# ML estimates (not first-principles results)

formula & symmetry & case & functional & remark & result \\
\hline
Ni$_4$Sc$_3$P$_4$(101) & Immm, No. 71 & - & an ML model of the study of adsorption in HSE06 (starting from r²SCAN's structures) & - & HSE06 adsorption energy of H -0.72 eV \\
TiGeTc$_2$ & Fm-3m, No. 225 & - & ML-r²SCAN & - & bulk elastic modulus 238 GPa \\
V$_2$RuBaO$_8$ & C2/m, No. 12 & - & ML-HSE06 & - & estimated band gap 1.97 eV \\
LaGa2 on CdS(0001) & - & - & ML-r²SCAN with HSE06 band edges & this method failed a lab check & Schottky barrier Φ$_n$ -0.50 eV \\
bilayer AgBiH$_3$Br & - & - & ML-r²SCAN+rVV10 & this method failed a lab check & interfacial work of separation 0.315 J m-2 \\
CaBe8C3N2 & P-3m1 & - & ML-r²SCAN & - & E$_{form}$ -0.59 eV per atom \\
GaAgSe$_2$ & I-42d, No. 122 & Se interstitial (Se$_\text{i}$), in the growth that favours it most & ML-r²SCAN with HSE06 band edges & further charges may be stable & formation energy for E$_F$ in the middle of the band gap 1.62 eV \\
crystalline Mn$_3$Hf/a-Al$_2$O$_3$ gate stack & - & - & ML-r²SCAN & a learned potential made the glass & unrelaxed interfacial separation energy per unit area 3.47 J m-2 \\